Estimated by a model fitted to DFT

## tetragonal CuBSe2(101) covered by orthorhombic LaLuO3(100)
surrogate r2SCAN+rVV10 results
work per unit area to separate the interface into two free surfaces: 1.1 J/m^2